Approximate values: calculated results with some random noise added.

For the Sr_Hf–Sr_Hf pair in monoclinic HfO2 (remark: the host may rearrange around Sr_Hf–Sr_Hf(0); the host may rearrange around Sr_Hf(0)), the binding energy (positive if they attract) (between neutral defects) at the approximate hybrid DFT (HSE06) level of theory is 0.91 eV.
Approximate hybrid DFT (HSE06) puts the migration barrier (along [0 0 1]) for vanadium migration by the interstitial mechanism in TiO2 (P42/mnm, rutile, charge +5) (remark: In r2SCAN a form with the displaced host atom further from the guest, or the host further rearranged, lies up to 0.3 eV below the lowest compact form) at about 0.31 eV.
The approximate r²SCAN+rVV10 with HSE06 band edges number for the electron barrier of a film of Ti5Te4 (110) (I4/m) on InTaO4 (010) (P2/c) (remark: this method failed a lab check: a barrier's change between two metals on one substrate) is 0.99 eV.
According to approximate r²SCAN+rVV10, the unrelaxed work of separation for the W (110)–monolayer SnS2 interface (remark: the sheet didn't stay whole) equals 7.07 J/m².
The conduction offset (film less substrate) for a Ba3MgNb2O9 (0001) (P-3m1)/Ta2O5 (100) (C2/c) heterostructure, according to approximate r²SCAN+rVV10 with HSE06 band edges, is about 1.16 eV.
At the approximate DFT (r2SCAN) level, the unrelaxed work of separation for crystalline Zr3TaN4 on amorphous ZrO2 with 4.5 O/nm² between them (remark: a learned potential made the glass) is about 5.22 J/m².
What does approximate hybrid DFT (HSE06) give for the binding energy (positive if they attract) (between neutral defects) of Ge on C's site next to S on C's site in C (Fd-3m)? -0.26 eV.
The approximate DFT (r2SCAN) functional places the segregation energy at the deepest site for In in Ru at 400 K at -0.82 eV.
In the case of Ru interstitial migration in zircon-type HfSiO4 (q = +1, unpaired electrons: 1) (remark: If the spin changes on the way, to 3 unpaired electrons, the barrier in r2SCAN could be as low as 1.05 eV; If the spin changes on the way, to 3 unpaired electrons, the barrier in HSE06 could be as low as 1.08 eV), the migration barrier (along [0 0 1]) from approximate hybrid DFT (HSE06) is 0.69 eV.
If approximate DFT (r2SCAN) is used for a Sc_Ce center in ceria (CeO2) (Fm-3m) (remark: the host may rearrange around Sc_Ce(+1)), the resulting metastable transition level above valence band (+1/0) is about 0.34 eV.
Note that the approximate r²SCAN+rVV10 with HSE06 band edges electron barrier from the lower sheet into the upper for the ZrSeS/HfSSe vdW heterojunction is 0.53 eV.
The approximate hybrid DFT (HSE06) number for the transition level above valence band (0/-1) of Ge on Al's site next to a vacancy of Al in alpha-Al2O3 (R-3c) (remark: Ge_Al–v_Al can rearrange into a lower defect) is 1.42 eV.
Note on bismuth substituted for germanium or silicon at the interface of Si0.5Ge0.5 grown on Si(111) (0.65×10¹⁴ per cm²) (remark: the alloy is an ordered stand-in): segregation energy (from the interior of Si0.5Ge0.5) with approximate DFT (r2SCAN) is about -0.04 eV.
Entry for Sb (0001) on a tugarinovite-type MoO2 (010) substrate: approximate r²SCAN+rVV10 work of separation = 0.65 J/m².
Q: What is the approximate DFT (r2SCAN) segregation energy (from the interior of GaSb) for substitutional Te on the Sb site at the InAs/GaSb(001) interface (1.33×10¹⁴ per cm²)? A: -0.16 eV.
